Estimated by a model fitted to DFT

[surrogate HSE06] GeO2, interstitial B atom, q = 0, α-quartz: migration barrier = 1.96 eV
[ML-r2SCAN] 3C-SiC, La_C bound to a nearest-neighbour C vacancy [+1]: hopping barrier for long-range diffusion = 5.91 eV
[ML-estimated r2SCAN] GaAs (F-43m), vacancy-mediated copper diffusion, zinc-blende, on Ga's site, paired with a vacancy of Ga, charge -5: rate-limiting migration barrier = 1.89 eV
[ML-predicted HSE06] ZrO2, -5 state of B(Zr) diffusing via V(Zr), monoclinic: migration enthalpy = 2.55 eV
[ML-estimated r2SCAN] BAs (F-43m), vacancy-mediated Mo diffusion, zinc-blende, on B's site, paired with a vacancy of B, charge +1: migration barrier = 3.75 eV
[ML-r2SCAN] ZnSe (F-43m), vacancy-assisted C on Se sites (with V_Se) in the 0 charge state, zinc-blende: activation energy for migration = 2 eV
[surrogate HSE06] HfO2 (Pca21), N migration by the interstitial mechanism, polar orthorhombic, charge +3: kinetic barrier to long-range diffusion = 0.97 eV
[ML-estimated r2SCAN] BeO (P63mc), migration of interstitial Ti, wurtzite, charge +4: migration energy = 2.46 eV
[surrogate r2SCAN] TiO2 (I41/amd), vacancy-mediated Cl diffusion, anatase, on O's site, paired with a vacancy of O, charge +1: energy barrier for diffusion (excluding formation) = 2.67 eV